Estimates, from a fitted model

# ML-estimated transverse sound velocity v_T [mm/μs]; ML-estimated atomic volume [Å³]; ML-estimated bulk modulus B [gigapascals]; ML-estimated melting temperature T_m [kelvin]
Ti2AlC0.76N0.24 (P63/mmc, No. 194) | 5.4 13.63 150 2256
Y0.01Mg2.99In0.5Sb1.5 | 2.12 25.7 41 1137
Zn0.7326Mn0.0074Fe0.18Mg0.08Al1.99O4 | 4.80 9.57 210 2015
Cu12Sb4Pd13 | 2.06 14.50 140 1194
K8Zn14.01Cu3.99Sb28 | 1.90 28.8 37 855
CaCo0.3395Mn0.0295Ni1.571As2 | 2.60 16.64 76 1337
Cu2.95Ag0.05SbSe4 | 1.99 22.7 62 883
TiO1.95Cl0.05 | 4.43 11.32 180 1907
MgCoSb | 2.78 18.47 90 1321
NiIr3 | 2.96 13.44 310 2077
AgSrN | 2.46 19.67 69 1286
Nb4TaTe8 | 1.99 25.4 53 1592
Hf3Rb4Se14 | 1.53 29.7 23 1099
PNiMn | 3.37 12.00 130 1388
RuGaTi2 | 3.16 15.10 170 1731
CdCuSe2 | 1.68 23.8 58 1087